Estimates for ideal, clean interfaces

film of Pm3̄n V₃Sn(100) on Fd3̄m Bi₂Ir₂O₇(100) / estimated r2SCAN+rVV10 / work of separation W_sep: 4.7 J/m²
Cr(110) in contact with CaSnO₃(001) (orthorhombic perovskite type) / estimated r2SCAN+rVV10 (remark: this method failed a lab check: a work of adhesion's change between two substrates) / work of separation W_sep: 3.2 J/m²
film of I4/mcm Hf₂Si(001) on Fm3̄m Ni(100) / estimated r2SCAN+rVV10 / work of separation W_sep: 4.7 J/m²
P42/mnm V8N(100) on Im-3m V(100) / estimated r2SCAN+rVV10 / work of separation W_sep: 4.9 J/m²
film of Imm2 Cu₂GeTe₃(010) on R3̄m B₆As(101̄1) / estimated r2SCAN+rVV10 (remark: this method failed a lab check: work of separation) / work of separation W_sep: 1.4 J/m²
film of P6₃/mmc Ta₂AlC(0001) on Fm3̄m Cs₂GeF₆(111) / estimated r2SCAN+rVV10 (remark: this method failed a lab check: work of separation) / work of separation W_sep: 0.5 J/m²
film of Pbcn Rh₂S₃(100) on Fm3̄m SrSe(100) / estimated r2SCAN+rVV10 / work of separation W_sep: 1.1 J/m²
film of Pm3̄m CuAu₃(110) on I4̄2d CuInS₂(110) / estimated r2SCAN+rVV10 (remark: this method failed a lab check: work of separation) / work of separation W_sep: 1.6 J/m²
film of Fd3̄m MgCu₂(111) on I4̄2d CdGeAs₂(110) / estimated r2SCAN+rVV10 (remark: this method failed a lab check: work of separation) / work of separation W_sep: 1.7 J/m²
P-31c Ti3O(10-10) on P4/mbm RbAlF4(100) / estimated r2SCAN+rVV10 (remark: this method failed a lab check: work of separation) / work of separation W_sep: 0.9 J/m²
film of P2₁/m In₆S₇(001) on P6₃/m AcCl₃(101̄0) / estimated r2SCAN+rVV10 / work of separation W_sep: 0.3 J/m²
Fm-3m ZrO2(111) on P63mc InN(11-20) / estimated r2SCAN+rVV10 / work of separation W_sep: 1.1 J/m²
film of Fd3̄m LaNi₂(100) on C2/c Ta₆S(101̄) / estimated r2SCAN+rVV10 / work of separation W_sep: 3.2 J/m²
film of Pm3̄m LaPd₃(100) on I4/mcm TlInSe₂(211) / estimated r2SCAN+rVV10 (remark: this method failed a lab check: work of separation) / work of separation W_sep: 1.6 J/m²
film of P3̄m1 ZrTe₂(0001) on I4/mmm WSi₂(110) / estimated r2SCAN+rVV10 / work of separation W_sep: 0.9 J/m²
film of I4/mcm W₂B(101) on R3̄m Sr₃V₂O₈(011̄2) / estimated r2SCAN+rVV10 (remark: this method failed a lab check: work of separation) / work of separation W_sep: 1.5 J/m²
film of Pm3̄m LuMg(100) on P4/nmm AgLaOS(001) / estimated r2SCAN+rVV10 (remark: this method failed a lab check: work of separation) / work of separation W_sep: 3.1 J/m²
film of P4/mbm Ta₃B₂(111) on I4/mcm CoSn₂(110) / estimated r2SCAN+rVV10 / work of separation W_sep: 3.5 J/m²
Pm-3n Cr3Si(110) on R-3m Sb(0001) / estimated r2SCAN+rVV10 / work of separation W_sep: 3.3 J/m²
film of Fm3̄m Th(100) on F4̄3m CdTe(110) / estimated r2SCAN+rVV10 (remark: this method failed a lab check: work of separation) / work of separation W_sep: 1.6 J/m²
film of I4/mcm Fe₂B(001) on P6₃/mmc AuSn(0001) / estimated r2SCAN+rVV10 / work of separation W_sep: 2.7 J/m²
film of P6₃mc AlN(101̄0) on I4₁/amd TbAsO₄(110) / estimated r2SCAN+rVV10 / work of separation W_sep: 1.9 J/m²
film of C2/m TaSb₂(201̄) on Fm3̄m CsF(100) / estimated r2SCAN+rVV10 (remark: this method failed a lab check: work of separation) / work of separation W_sep: 0.3 J/m²
R3m KNO3(11-20) on P63/mmc LiO(0001) / estimated r2SCAN+rVV10 / work of separation W_sep: 0.8 J/m²